Learned estimates of DFT results for real and hypothetical materials

crystal, symmetry, system, method, remark, result
P2_1/c Ca3WO6(010)/P-31m BaSb2O6(10-12) interface, -, -, ML-r2SCAN+rVV10 with HSE06 band edges, -, CBM of Ca3WO6 relative to BaSb2O6 0.40 eV
LaCu9Sn3Pt3, I4/mmm, -, ML-r2SCAN meta-GGA, -, E_coh (SOC) 4.24 eV per atom
(O2)PbF5, C2, -, ML-r2SCAN+rVV10 and HSE06, -, highest longitudinal-optic (LO) polar mode frequency 1797 1/cm
BaYGe, P4/nmm, -, ML-r2SCAN meta-GGA, -, ρ × λ (worst axis) 136 ×10⁻¹⁶ Ω m²
Li3Pr2(AlO3)3, P21/c, -, ML-r2SCAN meta-GGA, 4f levels left out, rate of change of the band gap with pressure 17 meV/GPa
RbNaIn2O4, C2, -, ML-r2SCAN + SOC, -, r²SCAN energy gap with spin-orbit interaction 2.08 eV
CaGeSb3MoIr8, P-6m2, -, ML-r2SCAN meta-GGA, "probably metallic, and in good metals electrons carry most of the heat", minimum lattice contribution to the thermal conductivity 0.763 W/mK
Sc2MnGe, Amm2, -, ML-r2SCAN meta-GGA, -, elastic constant C11 131 GPa
Y3Rh9Ni3B2, P-62m, -, ML-r2SCAN meta-GGA, -, optical absorption per unit volume of a small spherical particle in water between 700 and 1350 nm 4.13 μm²/μm³
Zr2W2Pt2C3, P-3m1, -, ML-r2SCAN meta-GGA, -, calculated density 13.5 g/cm^3
(NH4)2SiF6, P6_3mc, -, ML-r2SCAN+rVV10 shifted to the HSE06 gap, -, reciprocal dispersive power 123
NaFe2AgMo4O16, Cmmm, -, ML-r2SCAN+U and HSE06, -, frequency of the strongest IR mode 722 1/cm
K2H22C19S2O11, P2_1/c, -, ML-r2SCAN+U, -, E 14.4 GPa
Ti6Ta5Pd, Immm, -, ML-r2SCAN meta-GGA, -, interband ε_2 at 1.5 eV 24.2
CuAlCr4S8, F-43m, -, ML-r2SCAN+rVV10, -, largest phonon band gap 14 1/cm
Li2CePuAg2Te2S4, Cmcm, -, ML-r2SCAN+rVV10 shifted to the HSE06 gap, -, ideal solar cell efficiency for a 0.5 μm thick absorber with direct absorption only 19.5 %
Np2PuO6, Immm, -, ML-r2SCAN meta-GGA, -, estimated SOC-corrected band gap 0.13 eV
Ti3Fe2Be, P4/mmm, -, ML-r2SCAN meta-GGA, -, interband ε_2 at 5 eV 9.6
Y7Zn4GaIr3Rh3, I-4m2, -, ML-r2SCAN meta-GGA, -, interband ε_2 at 3 eV 13.7
Y6Sb5Rh5Pb4O30, I4/m, calculated at 300 K, ML-r2SCAN+U, -, median phonon MFP for thermal transport 26.5 nm
Lu2PSe, P6_3/mmc, -, ML-r2SCAN meta-GGA, -, DOS at the Fermi level 0.349 per eV per atom
Au8Rh2Ir, C2/m, -, ML-r2SCAN meta-GGA, -, interband ε_2 at 1.5 eV 29.8
Ti5Ni6IrRh3, R-3m, -, ML-r2SCAN meta-GGA, -, interband ε_2 at 1.5 eV 33.7
La2Zn2PAsO2, P4mm, -, ML-r2SCAN shifted to the HSE06 gap, -, "E_onset (direct absorption, α = 1/μm) 2.46 eV"
YbRhMg, Pnma, -, ML-r2SCAN meta-GGA, -, resistivity–mean free path product (ρλ) 18.4 ×10⁻¹⁶ Ω m²
Ca2AgAl6, C2/m, -, ML-r2SCAN meta-GGA, -, energy of formation including the spin-orbit interaction -0.26 eV per atom
C8H10K2O10, P21/c, -, ML-r2SCAN+rVV10 shifted to the HSE06 gap, -, "E_onset (direct absorption, α = 10/μm) 7.05 eV"
Ag2AlCo2S6, C2/m, -, ML-r2SCAN meta-GGA, -, universal anisotropy factor A_U 14.1
SrHfCl6, R-3, -, ML-r2SCAN+rVV10, -, lattice vibrational free energy at 600 K -186 meV/atom
RbBa2Ta3O10, P4/mmm, -, ML-r2SCAN+rVV10, -, ΔE to next CB 0.37 eV
Cs2KRb4Al8Ni, Cc, -, ML-r2SCAN meta-GGA, -, estimated minimum direct band gap with spin-orbit coupling 0.55 eV
Cu(NH3)2Cl2, Cmcm, -, ML-r2SCAN+rVV10, -, bulk modulus (K) 23 GPa